# Estimates from a network trained on simulations for real and hypothetical materials (not first-principles results)

ML-r²SCAN+rVV10 with HSE06 band edges run on P-4m2 CdZnTe2(100) [zincblende (110)] covered by Imma Zn2SnO4(100) [spinel (110)] finished: hole barrier from Zn2SnO4 into CdZnTe2 = -2.16 eV
ML-HSE06 run on Zr2CaO5 (space group No. 63), O interstitial (remark: further charges may be stable) finished: donor level (1+/0) above Ev = 0.84 eV